Estimates for ideal, clean interfaces

formula & theory & remark & work of separation [J m-2] \\
\hline
hexagonal Ru(0001)/chalcopyrite CuBS$_2$(110) & surrogate r2SCAN+rVV10 & this method failed a lab check: work of separation & 1.8 \\
Li(110)/Ta$_2$B(101) (CuAl2 structure) & surrogate r2SCAN+rVV10 & this method has passed no lab check, and failed one on pairs that react & 2.3 \\
orthorhombic Mo$_2$C(101)/hexagonal Mo$_2$GaC(0001) & surrogate r2SCAN+rVV10 & - & 4.9 \\
orthorhombic BaCl$_2$(001)/tetragonal Ga$_2$Te$_5$(100) & surrogate r2SCAN+rVV10 & - & 0.2 \\
tetragonal TiGa$_3$(112)/rosiaite-type PbSb$_2$O$_6$(10$\bar{1}$2) & surrogate r2SCAN+rVV10 & this method failed a lab check: work of separation & 2.1 \\
cubic SiC$_2$N$_4$(100)/cubic CaS(100) & surrogate r2SCAN+rVV10 & - & 0.8 \\
Fd-3m YIr2(100) on Pm-3m Pd3Sn(100) & surrogate r2SCAN+rVV10 & - & 3.4 \\
rock-salt NdSb(100)/B2 TbMg(111) & surrogate r2SCAN+rVV10 & - & 1.3 \\